Values estimated by a neural network for possibly hypothetical materials (not calculations)

In0.25Ga0.75As0.75Sb0.25/Zn0.1875Mg0.8125S0.5625Te0.4375 heterojunction on a (110) InP substrate / ML-HSE06 + SOC (remark: this method failed a lab check) / conduction band discontinuity ΔEc (positive if higher in Zn0.1875Mg0.8125S0.5625Te0.4375) 0.94 eV
amorphous SiO2/HfO2 with an oxide layer of 50% Ga and 50% Ho / ML-r²SCAN (remark: a learned potential made the glass; this method failed a lab check; the HfO2 is largely crystalline) / ΔVt -0.146 V
KBa7Bi3Se3 in P3 / ML-r2SCANh / heat of formation -1.66 eV atom⁻¹
cubic perovskite-structured SrVO3(110)/Au(001) interface / ML-r2SCAN+rVV10 (remark: this method failed a lab check) / work of interfacial separation per unit area 0.83 J/m²
Tl2TiAs2O6 in C2/c, (20-1) slab / ML-r2SCAN+rVV10 / surface energy 0.33 J/m²
Mg2SbN3 in Cmc21, Sb-on-Mg antisite / ML-HSE06 (remark: further charges may be stable) / (+/0) thermodynamic transition level above the valence band edge 2.69 eV
BeS(110) (F-43m)/AgCl(100) (Fm-3m) heterointerface / ML-r2SCAN+rVV10 with HSE06 band edges / valence band discontinuity ΔEv (positive if higher in BeS) -0.04 eV
ML MoSi2N4 contacted by HfN(100) / ML-r2SCAN+rVV10 / unrelaxed work of adhesion 0.83 J/m²
NiMo2O7 in Pc, (101) surface / ML-r2SCAN+U / surface energy 0.48 J/m²
MnS in Pnma, interchange of one S atom and one Mn atom, charge: 0 / ML-r2SCAN+rVV10 / site-exchange energy for two neighboring atoms 5.80 eV
Cu3Au(111) on Mo-ended MoC(0001) (tungsten carbide structure) / ML-r2SCAN+rVV10 (remark: this method failed a lab check) / work of interfacial separation per unit area 3.79 J/m²
Mg2CdSiSnO7 in I4/mmm / ML-r²SCAN / estimated Eg 2.51 eV